1. rhombohedral Zn₃AsP in R3̄, no. 148: ML-HSE06+D3 predicted band gap 0.78 eV
2. orthorhombic EuAg₂SiS₄ in I222, no. 23: ML-HSE predicted band gap 1.55 eV